Estimated by a model fitted to DFT

Hf(0001) on TiB(101) (FeB structure) by ML-r2SCAN+rVV10 (remark: this method has passed no lab check, and failed one on pairs that react) → work of separation 4.8 J/m²
Pb(100) on top of LiCoO2(10-14) by ML-r2SCAN+rVV10 (remark: this method failed a lab check: work of separation) → work of separation 0.8 J/m²
interface between Al(001) and rock salt-type CaO(001) by ML-r2SCAN+rVV10 (remark: this method failed a lab check: a work of adhesion's change between two substrates) → work of separation 0.8 J/m²
F-43m ZnS(110) on P4/nmm LaSF(001) by ML-r2SCAN+rVV10 → work of separation 0.3 J/m²